Compound, Space group, Method, F_vib including zero-point energy at 100 K [meV/atom]
Ti2Bi2NaKO8, P21, ML-DFT-r2SCAN, 55
MgCu2Se2, P21, ML-r2SCAN+rVV10, 21
Na6Zr2O7, C2/c, ML-DFT-r2SCAN, 53
BiNF3, C2/c, ML-r2SCAN+rVV10, 46
K3HTe, Pm-3m, ML-DFT-r2SCAN, 30
Sc5Y16Ca2Se39, C2, ML-r2SCAN+rVV10, 21
TaAgSe3, Cmcm, ML-DFT-r2SCAN, 19
Al2MgSiP4, Pmc21, ML-r2SCAN+rVV10, 55
Ag2SrSiSe4, I222, ML-r2SCAN+rVV10, 18
Sc2Ra3O6, P212121, ML-DFT-r2SCAN, 44
Sn40Al16Ge3C21, R3, ML-DFT-r2SCAN, 49
RbCs3Se4O14, C2/c, ML-DFT-r2SCAN, 57